ML estimates for real and hypothetical materials:

Na(110) coating on CeO2(111) by ML-r2SCAN+rVV10 with HSE06 band edges => electron barrier 0.66 eV
Al4PtTe2Se (P2/m) by ML-r2SCAN+rVV10 => bulk modulus 45.2 GPa
Ru in Ir at 550 K by ML-r2SCAN meta-GGA => free energy of segregation to grain boundaries -0.08 eV
ordered Ba0.875Sr0.125RaCe2O6 (P4122) by ML-r2SCAN meta-GGA => mean lattice thermal conductivity with one isotope of each element at 300 K by the Boltzmann equation in r2SCAN 1.56 W/(m K)
InGaAs (93.75% In)/AlGaAs (43.75% Al), pseudomorphic on Al0.8125Ga0.1875Sb(001) by ML-HSE06 + SOC (remark: this method failed a lab check) => hole barrier from the first layer into the second -0.10 eV
Ce2Al2Te (Pm), (112)-oriented surface by ML-r2SCAN+rVV10 => work function 3.44 eV
NaMg2AlSe4 (I-42m), aluminum-site vacancy by ML-r2SCAN+rVV10 with HSE06 band edges (remark: further charges may be stable) => transition level above valence band (0/-1) 1.66 eV
Zr5NbPd3Ru3 (I-43m) by ML-r2SCAN meta-GGA => shear modulus 42.4 GPa
HfMn/Al2O3 by ML-r2SCAN meta-GGA (remark: a learned potential made the glass; this method failed a lab check) => effective work function 3.60 eV
HfTaC (P3m1) by ML-r2SCAN meta-GGA => shear modulus 93 GPa
BaMgO2 (R-3m) by ML-r2SCAN meta-GGA => mean electron effective mass 0.63 m_e
crystalline CrTa on amorphous ZrO2 by ML-r2SCAN meta-GGA (remark: a learned potential made the glass; this method failed a lab check) => effective work function 3.71 eV
AlZn4Cd4P15 (P1) by ML-r2SCANh => estimated band gap 2.05 eV
CoPd2Cu (P-6m2), (11-21)-oriented surface by ML-r2SCAN meta-GGA => work function 4.79 eV
TaMnRuRh (F-43m), (100) surface by ML-r2SCAN meta-GGA => work function 3.82 eV
ordered Cd0.2Mg0.8Te0.8S0.2 (I-4) by ML-r2SCAN meta-GGA => bulk modulus 41.3 GPa